Surrogate-model predictions

crystal  functional  remark  W$_{sep}$ [J/m2]
La(111) [Fm$\bar{3}$m] covered by CoGa(110) [Pm$\bar{3}$m]  ML-r2SCAN+rVV10  -  2.79
AuSn(10$\bar{1}$0) [P6$_{3}$/mmc] covered by HfW$_{2}$(100) [Fd$\bar{3}$m]  ML-r2SCAN+rVV10  -  3.54
PdTe$_{2}$(0001) [P$\bar{3}$m1] covered by HfTe$_{5}$(010) [Cmcm]  ML-r2SCAN+rVV10  -  0.3
Pm-3m Cu3Au(110) on Pnma ScAlO3(001)  ML-r2SCAN+rVV10  this method failed a lab check: work of separation  1.42
Cmcm ZrSi2(021) on P6/mmm NdGa2(0001)  ML-r2SCAN+rVV10  -  2.57
CaSnO$_{3}$(010) [Pnma] covered by Cu$_{2}$S(101) [P4$_{3}$2$_{1}$2]  ML-r2SCAN+rVV10  -  0.79
P6/mmm HfB2(0001) on R-3m NaTmS2(10-14)  ML-r2SCAN+rVV10  this method failed a lab check: work of separation  2.16
Cu$_{2}$CdSnTe$_{4}$(101) [I$\bar{4}$2m] covered by ZrTe(10$\bar{1}$0) [P$\bar{6}$m2]  ML-r2SCAN+rVV10  this method failed a lab check: work of separation  0.33
Sb$_{2}$TeSe$_{2}$(0001) [R3m] covered by NiSb(10$\bar{1}$1) [P6$_{3}$/mmc]  ML-r2SCAN+rVV10  this method failed a lab check: work of separation  0.94
ScVO$_{4}$(101) [I4$_{1}$/amd] covered by SrPd$_{2}$(100) [Fd$\bar{3}$m]  ML-r2SCAN+rVV10  this method failed a lab check: work of separation  1.77
Cmcm ZrSi2(021) on Pnma PdSi(011)  ML-r2SCAN+rVV10  -  2.09
P63/mmc MgMoN2(10-12) on Cmcm SnSe(111)  ML-r2SCAN+rVV10  -  1.13
TaMoN(001) [P4/nmm] covered by NiAs(10$\bar{1}$0) [P6$_{3}$/mmc]  ML-r2SCAN+rVV10  -  1.3
AlN(10$\bar{1}$0) [P6$_{3}$mc] covered by GeO$_{2}$(01$\bar{1}$1) [P3$_{1}$21]  ML-r2SCAN+rVV10  -  1.71
NaMgF$_{3}$(001) [Pnma] covered by CoSi$_{2}$(110) [Fm$\bar{3}$m]  ML-r2SCAN+rVV10  this method failed a lab check: work of separation  0.62
ZnS(110) [F$\bar{4}$3m] covered by BaNiF$_{6}$(10$\bar{1}$0) [R$\bar{3}$m]  ML-r2SCAN+rVV10  -  0.27
Ti$_{2}$AlN(0001) [P6$_{3}$/mmc] covered by Ba$_{3}$SnO(110) [Pm$\bar{3}$m]  ML-r2SCAN+rVV10  -  1.61
Pt$_{2}$Si$_{3}$(0001) [P6$_{3}$/mmc] covered by NbRu(110) [P4/mmm]  ML-r2SCAN+rVV10  -  4.05
CuI(110) [F$\bar{4}$3m] covered by Ag$_{2}$BaSnS$_{4}$(001) [I222]  ML-r2SCAN+rVV10  -  0.37
IrO$_{2}$(110) [P4$_{2}$/mnm] covered by NbN(100) [Fm$\bar{3}$m]  ML-r2SCAN+rVV10  -  3.55
MoSe$_{2}$(0001) [P6$_{3}$/mmc] covered by LuIr$_{2}$(111) [Fd$\bar{3}$m]  ML-r2SCAN+rVV10  this method failed a lab check: work of separation  1.24
AlAs(110) [F$\bar{4}$3m] covered by Au$_{2}$O$_{3}$(110) [Fdd2]  ML-r2SCAN+rVV10  -  3.72
Pt$_{2}$Ge(10$\bar{1}$0) [P$\bar{6}$2m] covered by TaAs$_{2}$(10$\bar{1}$) [C2/m]  ML-r2SCAN+rVV10  -  2.03
CuSe$_{2}$(101) [Pnnm] covered by LiPb(10$\bar{1}$1) [R$\bar{3}$m]  ML-r2SCAN+rVV10  -  1.5